Within ML-r2SCAN+SOC, C18H16Ge (space group C2/c) is found to have a spin-splitting coefficient αCB of 0.000 eV Å.

Ag2InAlO4 (space group Fmmm) was studied in ML-r2SCAN+SOC, where its spin-splitting coefficient αCB equals 0.000 eV Å.